Q: What does ML-r²SCAN+rVV10 give for Bi3In3TaNa9Se16 (#10) (remark: without LO-TO splitting)?
A: The highest zone-center phonon is 234 cm-1.